Surrogate-model predictions

When interstitial H next to interstitial N in crystalline InGaZnO4, with Ga and Zn ordered in rows is calculated with ML-predicted HSE06, the binding energy with pair and constituents neutral is 2.11 eV. When substitutional B on the C sublattice paired with interstitial F in cubic diamond (C) is calculated with surrogate HSE06, the binding energy (positive if they attract) (B_C(-1) + F_i(-1) + h⁺ → B_C–F_i(-1)) is 0.28 eV.